Surrogate-model predictions

Calculations on B in place of one Hf atom next to a Fe atom at an interstitial site in Hf0.5Zr0.5O2 in hafnia's polar orthorhombic form, with Hf and Zr in alternate (001) planes with ML-HSE06 yield a defect-pair binding energy for B_Hf(-2) + Fe_i(0) → B_Hf–Fe_i(-2) of 1.36 eV.

Calculations on P atom at an interstitial site in charge state -1 in ZnO in P63mc (wurtzite) with ML-predicted HSE06 yield a rate-limiting migration barrier of 1.19 eV.

With estimated HSE06, we obtain for a complex of an Al atom occupying a Hf site and a Na interstitial in polar orthorhombic HfO2 a binding energy (positive if they attract) (Al_Hf(-1) + Na_i(0) → Al_Hf–Na_i(-1)) of 0.71 eV.

Calculations on a Co interstitial beside B replacing a C atom in 4H-SiC with surrogate HSE06 (remark: shallow levels aren't counted) yield a ε(+1/0) above the valence band maximum of 1.39 eV.

Calculations on the Ta_Al-Li_i complex in α-Al2O3 in R-3c with ML-predicted HSE06 yield an energy lowering upon pairing, Ta_Al(0) + Li_i(+1) → Ta_Al–Li_i(+1) of 0.42 eV.

With ML-HSE06, we obtain for the Re_Zr-H_i complex in monoclinic ZrO2 in P21/c (remark: shallow levels aren't counted) a +3/+2 transition level relative to the CBM (downward) of 2.63 eV.

With ML-estimated HSE06, we obtain for the Be_Ga-F_i pair in zinc-blende GaAs in F-43m a binding energy (positive if they attract) (Be_Ga(-1) + F_i(-1) → Be_Ga–F_i(-2)) of -0.3 eV.

Calculations on Be occupying one Si site next to Sc occupying one Si site in α-quartz SiO2 with ML-HSE06 yield a binding energy (positive if they attract) (between neutral defects) of 2.13 eV.